Crystal, Symmetry, Functional, Interband imaginary permittivity ε″ at 1 eV
rhombohedral Ba3Ga7Zn2, R-3m, ML-DFT-r2SCAN, 46
CuIn2Si2, Ibam, ML-DFT-r2SCAN, 35